compound & space group & method & stiffness coefficient c11 [GPa] \\
\hline
Cu5AlO4 & P-1 & ML-r²SCAN & 196 \\
Ba12 O37 Ti14 & P2/c & ML-PBEsol+U & 246 \\